Properties predicted by machine learning for real and hypothetical materials (not calculations):

| formula | space group | theory | interband ε2 (1.5 eV) |
|---|---|---|---|
| chromium scandium arsenide (Cr2ScAs2) | #166 | ML-r2SCAN+rVV10 | 14 |
| yttrium zinc silicide (Y2ZnSi2) | #65 | ML-r²SCAN | 18 |
| La-Pt-Ga-Al compound LaPtGaAl2 | #146 | ML-r²SCAN | 26 |
| calcium zinc oxide (Ca3ZnO) | #124 | ML-r²SCAN | 7 |